Task: estimate the ML-DFT-r2SCAN result for Sr$_6$Pt$_2$In (P$\bar{3}$1m, trigonal).
Answer: unscreened plasma energy of free electrons 2.14 eV